Surrogate-model predictions

ML-predicted r²SCAN+rVV10 predicts that the CuGaS2(110)/cubic CuI(110) interface has a work of separation of 0.21 J/m². ML-predicted r²SCAN+rVV10 predicts that the TaRu(101)/Dy(0001) interface has a work of separation of 3.51 J/m². ML-predicted r²SCAN+rVV10 predicts that Pb(001) on a Ta2B(101) (CuAl2 type) substrate (remark: this method has passed no lab check, and failed one on pairs that react) has a work of separation of 2.22 J/m². ML-predicted r²SCAN+rVV10 predicts that the RuGa2(001)/PbI2(0001) interface has a work of separation of 0.62 J/m². ML-predicted r²SCAN+rVV10 gives R-3c InF3(10-14) on Fm-3m Cs2ZrCl6(110) a work of separation of 0.57 J/m². ML-predicted r²SCAN+rVV10 predicts that the IrO2(110)/NaCl(110) interface (remark: this method failed a lab check: work of separation) has a work of separation of 0.89 J/m². ML-predicted r²SCAN+rVV10 gives CuZn(110) on a Nb2O5(110) (B-type pentoxide type) substrate (remark: this method failed a lab check: a work of adhesion's change between two substrates) a work of separation of 0.88 J/m². ML-predicted r²SCAN+rVV10 gives Cmcm YGe(001) on P63/m Si3N4(10-10) (remark: this method failed a lab check: work of separation) a work of separation of 2.28 J/m².